Surrogate-model predictions

formula & space group & case & functional & migration barrier [eV] \\
\hline
tetragonal O$_{2}$Zr & #137 & interstitial tungsten diffusion, q = +2 & ML-predicted HSE & 2.24 \\
corundum Al$_{2}$O$_{3}$ & #167 & diffusion of oxygen-site bromine via oxygen vacancies, q = +1 & ML-estimated r²SCAN & 4.65 \\
ZnTe & F-43m & Lu migration by the interstitial mechanism, zinc-blende, charge +1 & ML-predicted r²SCAN & 1.17 \\
diamond-cubic Si & #227 & interstitial vanadium diffusion, q = +1 & ML-estimated r²SCAN & 1.26 \\
wurtzite GaN & #186 & diffusion of nitrogen-site arsenic via nitrogen vacancies, q = +3 & estimated HSE & 3.26 \\
SiC & F-43m & Bi migration by the vacancy mechanism, 3C, on C's site, paired with a vacancy of C, charge 0 & ML-r²SCAN & 5.89 \\
BAs & F-43m & O migration by the interstitial mechanism, zinc-blende, charge -2 & estimated r²SCAN & 1.81 \\